Estimates, from a fitted model

# ML-estimated band gap [eV]; ML-estimated Debye temperature θ_D [kelvins]; ML-estimated average volume per atom [Å^3]; ML-estimated hardness [GPa]; ML-estimated thermal conductivity κ [W/(m K)]
Cs₃Li₂Gd₃Zn₃Se₁₀, 2.84 189 28.4 1.79 0.85
Pnma AsHNiO₄, 3.95 460 10.72 4.87 3.83
Ba₂La₂CuPtO₈, 1.88 332 14.86 7.2 1.62
Cu2BaGe0.11Si0.89S4, 2.99 316 21.0 4.00 0.81
In₀.₀₃Sn₀.₉₇Te, 0.24 198 31.8 0.52 3.16
Au₂S₃, 1.29 165 21.8 1.43 3.08
K6ZnSe4, 2.76 197 32.2 0.76 1.25
AlTl₂SbSe₄, 1.48 138 28.7 0.73 0.372
Ca₂YbRu₀.₉₅Mo₀.₀₅O₆, 1.63 452 12.47 9.1 2.96
Sc₀.₉₉Eu₀.₀₁PO₄, 7.06 706 10.64 11.5 10.6
TiS₁.₅₂Se₀.₄₈, 0.48 294 19.74 1.59 3.75
Bi2Te2.72S0.28, 0.22 162 33.0 0.96 1.04
CsSn3HS4, 2.04 162 27.1 1.07 0.71
Mg3H2Se2O10, 5.43 468 11.44 4.34 3.15
Eu₁.₈Ba₁.₂Sb₄S₉, 1.35 211 25.5 1.42 0.63
Mn₀.₆₅Ge₁.₀₇Bi₁.₇₉₁Sb₀.₁₉₉Te₅, 0.29 162 30.3 0.86 0.77